Throughout this document, values are a machine-learned model's estimates of what the named functional would produce, not calculations or measurements. Some random noise has been added.

Checked the ML-HSE06 neutral-pair binding energy (positive when the pair is more stable than its separate neutral parts) for Cu2O containing one Cl atom in place of a host O atom and S at a site normally held by O as nearest neighbours and got 0.2 eV.
With exchange and correlation described by ML-HSE06, the binding energy of the added interstitial for a vacancy with four N on neighbouring lattice sites in germanium with an interstitial H atom attached (remark: all defects neutral) is about 2.4 eV.
With exchange and correlation described by ML-r2SCAN, the best-site segregation energy for an interstitial O atom at the junction of RhBi and Si(001) (remark: an idealized interface) is -0.5 eV.
Question: For a complex of substitutional S on the Si site and the Pd_Si substitutional defect at nearest-neighbour separation in SiGe, ordered as zinc blende (the real alloy is random), what is the binding energy (cost of moving the two defects far apart, all species neutral) in ML-HSE06? Answer: about 1.69 eV.
Note on interstitial N and the Pd_i defect side by side in germanium: pair binding energy (energy of the isolated neutral defects minus that of the neutral pair) with ML-HSE06 is 1.2 eV.
ML-r2SCAN predicts the energy of segregation (dopant at the optimal interface site minus dopant in the semiconductor) for a single vanadium interstitial in the interfacial region of amorphous HfO1.22N0.52/SiGe(001) (remark: an idealized interface; a learned potential made the glass) to be -1.2 eV.
Based on ML-r2SCAN+rVV10, the interfacial work of separation (both surfaces relaxed, impurity retained by the one that binds it more strongly) for Pd(111) on MoB2(10-14) (rhombohedral MoB2 structure) with Zr at an areal density of 2.9 nm^-2 trapped beneath the film (remark: this method has passed no lab check, and failed one on pairs that react) is estimated at 3.1 J/m2.
Note on the first-neighbour pair formed by substitutional W on the Si site and a vacancy on the Si sublattice in ZrSiO4 (I41/amd): association energy (energy released on pairing, with all species neutral) with ML-HSE06 is 3.8 eV.
In ML-HSE06, the binding energy (separated minus paired, all defects neutral) associated with the nearest-neighbour pair of the Sb-on-Ge substitution and the Co interstitial in SiGe, ordered as zinc blende (the real alloy is random) is 0.25 eV.
For reference, the ML-r2SCAN+rVV10 work of adhesion (energy per area to part the interface into relaxed surfaces, leaving the impurity where the energy is lower) for the In(101)/B-ended Mo2B(001) (CuAl2 structure) boundary decorated with 5.4e14 Cl atoms per square centimetre (remark: this method has passed no lab check, and failed one on pairs that react) is 1.1 J/m².
The ML-HSE06 data give the neutral-state binding energy for S substituting for N and the S-on-N substitution in adjacent positions in the Si3N4 (P63/m) lattice as about 1.01 eV.
In this work, the interfacial segregation energy (energy at the preferred interface site, taking the semiconductor interior as zero) for interstitial Mn sitting between the NiP film and the Si(110) surface (remark: an idealized interface) at the ML-r2SCAN level is about -1.8 eV.
